formula  functional  valence band lineup (film measured from the substrate) [eV]
KCl(100)/CaWO$_{4}$(101) heterostructure  ML-r2SCAN+rVV10 with HSE06 band edges  -0.19